ML estimates for real and hypothetical materials (not simulated directly)

| compound | symmetry | functional | formation energy from the elements [eV per atom] |
|---|---|---|---|
| Ra2CaC6O6N6 | R-3 | ML-r2SCAN meta-GGA | -1.4 |